Estimates for ideal, clean interfaces

ML-estimated r2SCAN+rVV10 gives ScSe(100)/Cu2CdGeTe4(103) (remark: this method failed a lab check: work of separation) a work per unit area to separate the interface into two free surfaces of 0.9 J/m².

ML-estimated r2SCAN+rVV10 predicts that P63/mmc WSe2(0001) on P-3m1 Ba3MgNb2O9(01-11) has a work per unit area to separate the interface into two free surfaces of 0.5 J/m².

ML-estimated r2SCAN+rVV10 gives R-3c Ti2O3(11-20) on Cmc21 Mg2PN3(100) (remark: this method failed a lab check: work of separation) a work per unit area to separate the interface into two free surfaces of 1.2 J/m².

ML-estimated r2SCAN+rVV10 predicts that Li(100)/Nb2AlC(0001) has a work per unit area to separate the interface into two free surfaces of 2.1 J/m².

ML-estimated r2SCAN+rVV10 gives ZrGe(001)/Al(110) a work per unit area to separate the interface into two free surfaces of 1.9 J/m².

ML-estimated r2SCAN+rVV10 predicts that Er2O2Se(01-11)/cubic GaN(110) has a work per unit area to separate the interface into two free surfaces of 1 J/m².

ML-estimated r2SCAN+rVV10 predicts that Mo2B(001)/GaAs(100) (remark: this method failed a lab check: work of separation) has a work per unit area to separate the interface into two free surfaces of 3.6 J/m².

ML-estimated r2SCAN+rVV10 gives Rh(100)/NaCl(100) (remark: this method failed a lab check: work of separation) a work per unit area to separate the interface into two free surfaces of 0.6 J/m².

ML-estimated r2SCAN+rVV10 gives hexagonal La(0001)/Zr2Se(110) a work per unit area to separate the interface into two free surfaces of 2.2 J/m².

ML-estimated r2SCAN+rVV10 predicts that P213 CoSi(110) on P6/mmm AlB2(10-11) has a work per unit area to separate the interface into two free surfaces of 2.4 J/m².

ML-estimated r2SCAN+rVV10 gives P63/mmc Zr(10-10) on Cmc21 Ag2GeS3(100) (remark: this method failed a lab check: work of separation) a work per unit area to separate the interface into two free surfaces of 2.8 J/m².

ML-estimated r2SCAN+rVV10 gives P4/mmm TaRu(111) on Pm-3m NiAl(110) a work per unit area to separate the interface into two free surfaces of 4.2 J/m².

ML-estimated r2SCAN+rVV10 predicts that Na3As(0001)/TiCoSb(110) has a work per unit area to separate the interface into two free surfaces of 1 J/m².

ML-estimated r2SCAN+rVV10 gives Fe(110) on TaC(110) (rock salt structure) (remark: this method has passed no lab check, and failed one on pairs that react) a reversible work per unit area to separate the interface into two free surfaces of 4.7 J/m².

ML-estimated r2SCAN+rVV10 gives Fm-3m Pd(100) on F-43m InAs(110) (remark: this method failed a lab check: work of separation) a work per unit area to separate the interface into two free surfaces of 2.7 J/m².

ML-estimated r2SCAN+rVV10 gives CoSi(100)/cubic GeTe(100) (remark: this method failed a lab check: work of separation) a work per unit area to separate the interface into two free surfaces of 1.7 J/m².